ML-r2SCAN with HSE06 band edges gives NbCrN on Si(110) (remark: this method failed a lab check) a Schottky barrier Φn of 0.44 eV.